Estimates, from a fitted model

Columns: ML-estimated energy gap [eV]; ML-estimated Debye temperature [kelvins]
F5Al3 is 3.67 400
Na3Zn0.98Mg0.02B5O10 is 3.22 440
Rb2K2B10O17 is 5.65 410
ZnFe1.6Ca0.4O4 is 1.84 560
Ba10Bi6O51Si16 is 4.13 360
Al2CdBiCl3O4 is 3.90 270
CuIr0.84Cr1.16S4 is 0.72 300
GaGd4HoS9 is 2.51 280
Rb4(ZrSe5)3 is 1.82 180
MoBr2O6 is 2.99 220
HgClH is 4.36 120
ZnSnCu2Se1.8S2.2 is 1.29 270
Al0.2B1.8O3 is 7.05 700
Ta0.03As0.97CoS (Pca2_1) is 0.58 500
Sr2.9Ba0.1Mn2O7 is 1.52 470
LiPrO3 is 3.34 430
FeCuW3O8 (P63mc) is 1.09 390
Ca2CdMoO6 is 2.83 440
Ga0.97In0.03V4S8 is 0.27 390
VZn2SbS6 is 1.70 240
NdP0.96I0.04O4 is 6.96 480
Hg4I6Br is 2.43 93
K2GeSi3Se9 is 2.34 190
Ge0.44TePb0.56 is 0.50 150
In2Mo3S12 is 1.89 200
Ba0.55Ge0.45S is 2.60 220
K0.4Cs1.6TiTeO6 is 3.27 330
Ba0.75Zn0.25O is 3.97 290
Sr1.85Ca0.15NiMoO6 is 2.08 440